| Compound | Functional | Remark | Formation energy [eV per atom] |
|---|---|---|---|
| melt-quenched amorphous 83.7ZrO$_2$-16.3Al$_2$O$_3$ (mol%) | ML-r2SCAN+rVV10 | a learned potential made the glass | -3.55 |
| amorphous Ta34Se62Te4 | ML-r2SCAN+rVV10 | a learned potential made the glass | -0.81 |
| amorphous Fe46Ta33P21 | ML-DFT-r2SCAN | a learned potential made the glass | -0.20 |
| melt-quenched amorphous 64.7SiO$_2$-17.6B$_2$O$_3$-17.6PbO (mol%) | ML-r2SCAN+rVV10 | a learned potential made the glass | -2.66 |
| melt-quenched amorphous Mo$_{84}$Hf$_{13}$N$_3$ | ML-DFT-r2SCAN | a learned potential made the glass | 0.22 |
| melt-quenched amorphous 25.3Nb$_2$O$_5$-48.1TeO$_2$-22.1PbO-4.5Y$_2$O$_3$ (mol%) | ML-r2SCAN+rVV10 | a learned potential made the glass | -2.13 |
| amorphous Ni46Zn28B16Mo10 | ML-DFT-r2SCAN | a learned potential made the glass | -0.07 |
| melt-quenched amorphous Si$_{0.71}$B$_{0.23}$Mg$_{0.06}$O$_{0.783}$N$_{0.695}$ | ML-r2SCAN+rVV10 | a learned potential made the glass | -1.91 |